Machine-learning estimates, not calculations

At the surrogate r2SCAN+rVV10 level, a film of Zr5Al3C(0001) (P63/mcm) on YSF(0001) (P63/mmc) (remark: this method failed a lab check: work of separation) shows an interfacial work of separation of 1.44 J/m2.
According to surrogate r2SCAN+rVV10, a film of SnO2(100) (P42/mnm) on V2O5(001) (P21/m) has an interfacial work of separation of 0.22 J/m2.
At the surrogate r2SCAN+rVV10 level, a film of LaSn3(110) (Pm-3m) on Ca3AsN(100) (Pnma) (remark: this method failed a lab check: work of separation) shows an interfacial work of separation of 1.63 J/m2.
According to surrogate r2SCAN+rVV10, a film of Pt(110) (Fm-3m) on TaIr3(110) (Pm-3m) has an interfacial work of separation of 6.9 J/m2.
At the surrogate r2SCAN+rVV10 level, the TiAl(101)–berlinite-type GaPO4(01−12) interface (remark: this method failed a lab check: a work of adhesion's change between two substrates) shows an interfacial work of separation of 1.95 J/m2.
At the surrogate r2SCAN+rVV10 level, Ir(001) on TiAl-ended Ti3AlC(001) (antiperovskite structure) (remark: this method has passed no lab check, and failed one on pairs that react) shows an interfacial work of separation of 5.52 J/m2.
According to surrogate r2SCAN+rVV10, a film of CuSe2(001) (Pnnm) on Pm(0001) (P63/mmc) has an interfacial work of separation of 3.27 J/m2.
At the surrogate r2SCAN+rVV10 level, a film of Ni(100) (Fm-3m) on Cu15Si4(100) (I-43d) shows an interfacial work of separation of 4 J/m2.
According to surrogate r2SCAN+rVV10, a film of NdHg(110) (Pm-3m) on In(110) (I4/mmm) has an interfacial work of separation of 1.52 J/m2.
At the surrogate r2SCAN+rVV10 level, a film of BaSiN2(010) (Cmce) on TlF(100) (Pbcm) shows an interfacial work of separation of 0.35 J/m2.
At the surrogate r2SCAN+rVV10 level, a film of SrHfO3(001) (Pnma) on BAs(110) (F-43m) shows an interfacial work of separation of 1.88 J/m2.
According to surrogate r2SCAN+rVV10, a film of TmTl(110) (Pm-3m) on YCu5(10-10) (P6/mmm) has an interfacial work of separation of 2.42 J/m2.
According to surrogate r2SCAN+rVV10, a film of Hf5Ge3(10-10) (P63/mcm) on LaSn3(110) (Pm-3m) has an interfacial work of separation of 2.55 J/m2.
According to surrogate r2SCAN+rVV10, Im-3m Cr(100) on I-42m Cu2CdGeTe4(110) (remark: this method failed a lab check: work of separation) has an interfacial work of separation of 1.93 J/m2.
At the surrogate r2SCAN+rVV10 level, I4/mcm Ta2Si(211) on Fm-3m Ag(111) shows an interfacial work of separation of 2.67 J/m2.
At the surrogate r2SCAN+rVV10 level, a film of ZrS3(001) (P21/m) on SrIn2P2(0001) (P63/mmc) shows an interfacial work of separation of 1.11 J/m2.